| Crystal | Space group | System | Theory | Remark | Result |
|---|---|---|---|---|---|
| elemental bismuth | R-3m, rhombohedral | Nb at infinite dilution | ML-r²SCAN+rVV10 | - | heat of solution ΔH_sol from the pure element 2.6 eV |
| AgCd2InS4 | I-4, tetragonal | Pd substitutional on In | an ML model of the study of a defect (r²SCAN, against HSE06's band edges) | further charges may be stable | energy of formation of the defect with the Fermi energy at the gap centre, in the growth limit that favours it 1.8 eV |
| amorphous Co55Ti26Si19 oxide | - | - | ML-r²SCAN with HSE06's shift | a learned potential made the glass; this method failed a lab check | estimated Tauc optical gap 4.1 eV |
| Pm-3m ScAl3(110) on P42/mnm ZnSb2O6(101) | - | - | ML-r²SCAN+rVV10 | this method failed a lab check | work of separation 3.6 J m⁻² |
| interface between Y(0001) and BaO(110) | - | - | ML-r²SCAN+rVV10 with HSE06 band edges | - | n-type SBH -0.1 eV |
| RbHf8O10 | Pmm2 | - | ML-r2SCAN | - | compression modulus 173 GPa |
| TbIn7Se8O24F8 | Cmmm, orthorhombic | - | ML-r2SCAN | - | average electron effective mass 1.3 m_0 |
| Fe2AlGe3 | C222_1, orthorhombic | - | ML-r2SCAN | - | elastic shear modulus 86 GPa |
| TaAl4In2S2N5 | Cmmm, orthorhombic | - | ML-r2SCAN | - | electronic part of the relative permittivity at the r²SCAN level 7.4 |
| LuIrSi3 | I4mm, tetragonal | - | ML-r2SCAN | - | estimated bandgap energy 0.0 eV |
| interface of InAs with InAlP (68.75% In) (substrate: InP(001)) | - | - | ML-HSE06 with spin–orbit coupling | this method failed a lab check | conduction band offset E_c(In0.6875Al0.3125P) − E_c(InAs) 0.9 eV |
| CaZrIrO6 | P-31c | (2-1-14) surface | ML-r2SCAN | - | IP 6.1 eV |
| Al3Pd/ZrO2 | - | - | ML-r2SCAN | a learned potential made the glass; this method failed a lab check | effective work function 3.6 eV |
| NaTlCO3 | P-3m1, trigonal | - | ML-HSE06 | - | estimated bandgap energy 4.2 eV |
| CoAl(110) on Pd-ended PdCoO2(0001) (delafossite structure) | - | - | ML-r²SCAN+rVV10 | this method failed a lab check | work of separation 4.9 J m⁻² |
| Sc3AsS2 | C2/m, monoclinic | - | ML-r²SCAN+rVV10 | - | formation energy from the elements -2.0 eV atom⁻¹ |